Estimates for ideal, clean interfaces

estimated r²SCAN+rVV10 gives a tetragonal ZrAl<sub>3</sub>(001)/rhombohedral NaYS<sub>2</sub>(0001) stack (remark: this method failed a lab check: work of separation) an ideal work of separation of 0.29 J/m². estimated r²SCAN+rVV10 gives a cubic ScPt(110)/cubic LaSe(100) stack an ideal work of separation of 1.3 J/m². estimated r²SCAN+rVV10 gives P63/mmc NbSe2(0001) on Pm-3m LaSn3(111) an ideal work of separation of 1.08 J/m². estimated r²SCAN+rVV10 predicts that a cubic NiAl(110)/trigonal Sc<sub>2</sub>C(0001) stack has an ideal work of separation of 3.25 J/m². estimated r²SCAN+rVV10 predicts that a tetragonal Ba<sub>2</sub>Nb<sub>5</sub>O<sub>9</sub>(001)/tetragonal SnO(001) stack (remark: this method failed a lab check: work of separation) has an ideal work of separation of 0.71 J/m². estimated r²SCAN+rVV10 gives a rhombohedral Bi<sub>4</sub>Te<sub>3</sub>(10-14)/hexagonal PbI<sub>2</sub>(0001) [4H polytype] stack an ideal work of separation of 0.2 J/m². estimated r²SCAN+rVV10 gives a hexagonal Ru(0001)/rhombohedral Ca<sub>2</sub>Pt<sub>3</sub>O<sub>8</sub>(0001) stack (remark: this method failed a lab check: work of separation) an ideal work of separation of 0.79 J/m². estimated r²SCAN+rVV10 predicts that a cubic Pt(110)/tetragonal Ga<sub>2</sub>AsP(100) [zincblende (110)] stack (remark: this method failed a lab check: work of separation) has an ideal work of separation of 3.22 J/m².